Crystal	Symmetry	System	Functional	Energy cost of swapping two nearby atoms [eV]
sodium barium bismuth selenide NaBa₂BiSe	P6₃/mmc	Na and Ba on each other's sites, charge: 0	ML-r2SCAN	1.3
La₂AgAl₃ intermetallic	Cm	La and Ag on each other's sites, charge: 0	ML-r2SCAN	2.0
Ti₅AuAl₂ intermetallic	I4/mmm	Ti and Al on each other's sites, charge: 0	ML-r2SCAN	0.7
Hf₅Ti intermetallic	P-62m	Ti and Hf on each other's sites, charge: 0	ML-r2SCAN	0.1
La₉In₅Bi₂Te₁₈S₄	P-1	Te and La on each other's sites, charge: 0	ML-r2SCAN+rVV10	3.0
copper titanium oxide Cu₂TiO₄	C2/m	Ti and Cu on each other's sites, charge: 0	ML-r2SCAN+U	0.9
scandium vanadium oxide ScV₂O₆	P2₁/c	V and Sc on each other's sites, charge: 0	ML-r2SCAN	0.6
Y₄Ir₃Ga intermetallic	Pmm2	Ga and Ir on each other's sites, charge: 0	ML-r2SCAN	0.5
titanium nitride Ti₇N₈	P-3m1	N and Ti on each other's sites, charge: 0	ML-r2SCAN	8.6
GeCuIn2S4	I-4	Ge and Cu on each other's sites, charge: 0	ML-r2SCAN	0.6
Sc3InMo2	P4/mmm	In and Sc on each other's sites, charge: 0	ML-r2SCAN	1.1
YSb₃Te₆	R-3m	Sb and Y on each other's sites, charge: 0	ML-r2SCAN+rVV10	-0.1